Estimated by a model fitted to DFT

Si (silicon), Fe_i-Pd_Si complex by ML-estimated HSE06 => binding energy (positive if they attract) (Pd_Si(0) + Fe_i(+1) → Pd_Si–Fe_i(+1)) 0.71 eV
cubic zinc sulfide, Y_Zn-Al_Zn complex by estimated HSE06 => binding energy (positive if they attract) (between neutral defects) 0.77 eV
monoclinic gallium oxide, Li_i-Ti_Ga complex by surrogate HSE06 => binding energy (positive if they attract) (Ti_Ga(+1) + Li_i(+1) → Ti_Ga–Li_i(+2)) -0.38 eV
2H-tungsten diselenide, Cl_i-Be_W complex by ML-predicted HSE06 => binding energy (positive if they attract) (Be_W(-3) + Cl_i(0) → Be_W–Cl_i(-3)) 1.91 eV
monoclinic hafnium oxide, S_O-B_Hf complex by ML-HSE06 => binding energy (positive if they attract) (Fermi level at mid-gap) 2.15 eV
2H-tungsten disulfide in P6_3/mmc, No. 194, Fe_i-Va_S complex by ML-estimated HSE06 => binding energy (positive if they attract) (Fermi level at mid-gap) 1.5 eV
AlN (aluminum nitride), Co_i-Ti_Al complex by ML-HSE06 => binding energy (positive if they attract) (Ti_Al(+1) + Co_i(+2) → Ti_Al–Co_i(+3)) -1.16 eV
zircon-type hafnium silicate, Y_Hf-Mg_Hf complex by surrogate HSE06 => binding energy (positive if they attract) (Mg_Hf(+1) + Y_Hf(-1) → Mg_Hf–Y_Hf(0)) 0.64 eV
h-BN in P63/mmc, C on B's site next to Ga on B's site by ML-predicted HSE06 => binding energy (positive if they attract) (C_B(0) + Ga_B(0) → C_B–Ga_B(0)) 0.33 eV
GaAs (gallium arsenide), Na_i-Sn_Ga complex by surrogate HSE06 => binding energy (positive if they attract) (Sn_Ga(+1) + Na_i(+1) → Sn_Ga–Na_i(+2)) -0.31 eV
θ-Al2O3 in C2/m, C on O's site next to Zr on Al's site by ML-estimated HSE06 => binding energy (positive if they attract) (C_O(-1) + Zr_Al(+1) → C_O–Zr_Al(0)) 1.11 eV
bixbyite indium oxide in Ia-3, No. 206, S_O-Ag_In complex by ML-HSE06 => binding energy (positive if they attract) (between neutral defects) 2.86 eV
InGaZnO4 (IGZO) in P2/m, No. 10, P_Zn-Be_In complex, chemically ordered alloy by ML-estimated HSE06 => binding energy (positive if they attract) (Be_In(-1) + P_Zn(+1) → Be_In–P_Zn(0)) 0.59 eV
α-quartz SiO2 in P3221, Al on Si's site next to Zn on Si's site by surrogate HSE06 => binding energy (positive if they attract) (Al_Si(-1) + Zn_Si(-2) → Al_Si–Zn_Si(-3)) -2.07 eV
4H-silicon carbide, O_Si-F_C complex by ML-predicted HSE06 => binding energy (positive if they attract) (F_C(+1) + O_Si(+1) → F_C–O_Si(+2)) 3.1 eV
tetragonal strontium titanate, P_Ti-C_Sr complex by surrogate HSE06 => binding energy (positive if they attract) (between neutral defects) 0.72 eV
ZnTe (zinc telluride), Nb_Zn-Al_Zn complex by ML-HSE06 => binding energy (positive if they attract) (Al_Zn(+1) + Nb_Zn(+1) → Al_Zn–Nb_Zn(+2)) -0.18 eV
monoclinic zirconia in P2_1/c, No. 14, Co_i-Y_Zr complex by estimated HSE06 => binding energy (positive if they attract) (Y_Zr(-1) + Co_i(+2) → Y_Zr–Co_i(+1)) 0.59 eV
hexagonal lanthanum oxide in P-3m1, No. 164, Re_La-Hf_La complex by ML-HSE06 => binding energy (positive if they attract) (Hf_La(0) + Re_La(-2) → Hf_La–Re_La(-2)) 0.76 eV
α-quartz GeO2 in P3121, Fe on Ge's site next to interstitial Cr by estimated HSE06 => binding energy (positive if they attract) (Fe_Ge(-1) + Cr_i(+1) → Fe_Ge–Cr_i(0)) 1.82 eV
2H-MoS2 in P63/mmc, vacancy of Mo next to interstitial Li by ML-predicted HSE06 => binding energy (positive if they attract) (v_Mo(-2) + Li_i(+1) → v_Mo–Li_i(-1)) 1.33 eV
cubic yttrium oxide, N_i-F_O complex by surrogate HSE06 => binding energy (positive if they attract) (F_O(+1) + N_i(-3) → F_O–N_i(-2)) 2.14 eV
GaN (gallium nitride), K_Ga-Hf_Ga complex by ML-predicted HSE06 => binding energy (positive if they attract) (Fermi level at mid-gap) 1 eV
diamond-cubic Ge in Fd-3m, Ga on Ge's site next to interstitial O by surrogate HSE06 => binding energy (positive if they attract) (Ga_Ge(-1) + O_i(0) → Ga_Ge–O_i(-1)) 0.12 eV
wurtzite beryllium oxide, Nb_Be-F_O complex by ML-estimated HSE06 => binding energy (positive if they attract) (F_O(-3) + Nb_Be(-1) → F_O–Nb_Be(-4)) 2.59 eV
wurtzite ZnO in P63mc, F on O's site next to Se on O's site by ML-HSE06 => binding energy (positive if they attract) (F_O(+1) + Se_O(0) → F_O–Se_O(+1)) 0.08 eV
HfZrO4 (HZO) in Pc, No. 7, O_i-Sr_Hf complex, chemically ordered alloy by surrogate HSE06 => binding energy (positive if they attract) (Sr_Hf(0) + O_i(0) → Sr_Hf–O_i(0)) 1.46 eV
Si2N2O in Cmc21, vacancy of N next to interstitial H by surrogate HSE06 => binding energy (positive if they attract) (between neutral defects) 4.28 eV
zinc-blende SiGe, Zr_Ge-Ca_Ge complex, chemically ordered alloy by ML-predicted HSE06 => binding energy (positive if they attract) (between neutral defects) 0.31 eV
CaF2 in Fm-3m, Mg on Ca's site next to interstitial Mn by ML-HSE06 => binding energy (positive if they attract) (Mg_Ca(0) + Mn_i(+2) → Mg_Ca–Mn_i(+2)) 0.49 eV
tetragonal rutile tin dioxide, Mn_i-F_O complex by surrogate HSE06 => binding energy (positive if they attract) (F_O(+1) + Mn_i(+2) → F_O–Mn_i(+3)) -0.7 eV
diamond (carbon), Sn_C-Pt_C complex by estimated HSE06 => binding energy (positive if they attract) (Fermi level at the valence band's top) 1.28 eV